formula; symmetry; case; theory; remark; result
(0001)-oriented Sc₂SiAlSe surface; P6̄m2; -; ML-r²SCAN; -; specific surface energy 1.0 J/m2
MgSn in contact with Al₂O₃, with 7 O/nm² at the interface; -; -; ML-r²SCAN; a learned potential made the glass; work per unit area to separate the interface without relaxation 3.1 J/m2
glassy (Y₂O₃)₀.₂₂₁(TiO₂)₀.₃₆₂(GeO₂)₀.₂₉₅(Al₂O₃)₀.₁₂₁; -; -; ML-HSE; a learned potential made the glass; predicted band gap including tail states 4.6 eV
(110)-oriented Heusler HoPd₂Sn surface; -; -; ML-r²SCAN; -; workfunction 3.6 eV
C₁₂F₁₂NaO₁₂Sc; C222₁; -; ML-r²SCAN+rVV10; -; average electron effective mass 9 mₑ
monolayer TiS3 on RuAl(110); -; -; ML-r²SCAN+rVV10 with HSE06 band edges; this method failed a lab check; electron barrier height 0.0 eV
Bi₃InGe₂Se₈; C2/m; absolute temperature 300 K; ML-r²SCAN+rVV10; -; isotope-pure lattice thermal conductivity (LTC) 1.2 W/mK
Ba₂CuO₂(BO₃); P2₁; neutral missing Ba atom (VBa), Ba-rich; ML-r²SCAN; -; E_f 8.7 eV